Surrogate-model predictions for materials that may not exist (not calculations)

With ML-DFT-r2SCAN, we obtain for Y$_{4}$ZnFe$_{7}$Ni$_{4}$ in R-3m, no. 166 a bulk modulus of 112 GPa.

Calculations on Va$_{H}$ in C$_{6}$H$_{4}$Ag$_{2}$N$_{8}$ in Pna2$_{1}$, no. 33 with ML-r2SCAN with HSE06 band edges (remark: further charges may be stable) yield a (0/+1) thermodynamic transition level above the valence band edge of 0.83 eV.

Calculations on R-3m Sb(0001) on C2/m Hf2Te(001) with ML-r2SCAN+rVV10 (remark: this method failed a lab check) yield a work of separation (WoS) of 0.70 J/m².

With ML-DFT-r2SCAN, we obtain for amorphous Si$_{0.6}$Al$_{0.22}$Y$_{0.18}$O$_{0.976}$N$_{0.549}$ (remark: a learned potential made the glass) an energy of formation of -2.39 eV atom⁻¹.

Calculations on Pd(111) on top of Al-terminated AlB$_{2}$(0001) with ML-r2SCAN+rVV10 (remark: this method failed a lab check) yield an interfacial cleavage energy of 4.32 J/m².

With ML-DFT-r2SCAN, we obtain for BaCu2Rh2 in C2/m a plasma frequency of 2.58 eV.

With ML-DD-RSH-CAM with spin-orbit coupling, we obtain for NaLi$_{2}$Sb in Fm-3m, no. 225 an estimated bandgap of 1.35 eV.

With ML-DFT-HSE06, we obtain for Ge$_{i}$ in Ge$_{2}$MoN$_{4}$ in R3m, no. 160 (remark: further charges may be stable) a (0/+1) thermodynamic transition level above the valence band edge of 1.47 eV.

Calculations on C$_{8}$H$_{9}$ClO$_{2}$ in Pnma, no. 62 with ML-r2SCAN+rVV10 yield an electron effective mass m* of 5.7 m_0.

With ML-DFT-r2SCAN, we obtain for Sr and Ta on each other's sites in SrTa2O6 in P-31m (charge: 0) a formation energy of a pair of neighbouring anti-site defects of 5.27 eV.

With an ML model of the study of adsorption in HSE06 (starting from r2SCAN's structures), we obtain for Y$_{3}$BPb$_{3}$S$_{3}$O$_{6}$(101) in P2$_{1}$, no. 4 a HSE06 adsorption energy of OH of 0.45 eV.

Calculations on P41212 TeO2(110) on Fm-3m Li2O(111) with ML-r2SCAN+rVV10 (remark: this method failed a lab check) yield a work of separation (WoS) of 0.82 J/m².

With ML-DFT-r2SCAN, we obtain for Hg$_{3}$CdBi$_{2}$O$_{4}$(BO$_{3}$)$_{2}$ in Pbam, no. 55 a bulk modulus of 72 GPa.

With ML-DFT-r2SCAN, we obtain for Y$_{3}$ScAlCo$_{4}$Mo(14-1) in Pm, no. 6 a vacuum work function of 3.38 eV.

With ML-r2SCAN+rVV10 with HSE06 band edges, we obtain for Pa-3 CuS2(100) on Cmcm DyCl3(001) (remark: this method failed a lab check; 4f levels left out) a Schottky barrier Φ$_{n}$ of 1.51 eV.

Calculations on Cs$_{3}$LiSn$_{4}$ in Cmcm, no. 63 with ML-DFT-r2SCAN yield an effective mass of a hole (m*$_{h}$) of 0.97 m_0.

Calculations on Mg$_{26}$Pt$_{3}$ in P4/mmm, no. 123 with ML-DFT-r2SCAN yield a ΔE$_{f}$ of -0.21 eV atom⁻¹.

Calculations on Y$_{2}$ZnTe$_{4}$ in Pnma, no. 62 (300 K) with ML-r2SCAN+rVV10 yield a lattice contribution to thermal conductivity in the isotopically pure limit of 2.28 W/m-K.

Calculations on Ti$_{2}$Fe$_{3}$Co$_{4}$Ni$_{3}$ in Immm, no. 71 with ML-DFT-r2SCAN yield a plasma frequency of 3.43 eV.

Calculations on Fe on Sc's site in Ca3Sc4O9 in R-3m with ML-DFT-HSE06 (remark: further charges may be stable) yield a (0/+1) thermodynamic transition level above the valence band edge of 0.74 eV.

With ML-r2SCAN+rVV10 with HSE06 band edges, we obtain for a film of trigonal SrMg$_{2}$As$_{2}$(10-11) on orthorhombic KNbO$_{3}$(010) a valence band lineup (SrMg$_{2}$As$_{2}$ measured from KNbO$_{3}$) of 3.33 eV.

Calculations on Dy$_{2}$TeSe$_{2}$ in Immm, no. 71 with ML-DFT-r2SCAN yield a low-frequency dielectric constant of 15.0.

Calculations on MgS/In0.4375Al0.5625As0.625P0.375 on GaAs(001) with ML-HSE06 with spin–orbit coupling (remark: this method failed a lab check) yield a conduction band lineup (In$_{0.4375}$Al$_{0.5625}$As$_{0.625}$P$_{0.375}$ measured from MgS) of -0.25 eV.

With ML-r2SCAN with HSE06 band edges, we obtain for the AlGaN$_{2}$(000-1)/Pt interface (remark: this method failed a lab check) a Schottky barrier Φ$_{n}$ of 2.13 eV.